melt-quenched amorphous 59.6SiO2·18.6Ta2O5·16.1MgO·5.6Sc2O3 by ML-r2SCAN (remark: a learned potential made the glass) => per-atom formation energy -2.99 eV/atom
melt-quenched amorphous Al0.58Si0.42O1.06N0.433 by ML-r2SCAN (remark: a learned potential made the glass) => per-atom formation energy -2.42 eV/atom